single-layer tin monoxide supported on antimony (0001)
functional: ML-r2SCAN+rVV10 with HSE06 band edges
remark: this method failed a lab check
n-type SBH: 1.86 eV

rhombohedral Rb1 Se2 Y1(101̄1) surface (R3̄m, #166), from the bulk band edges
functional: ML-HSE06
E_vac − E_VBM: 4.65 eV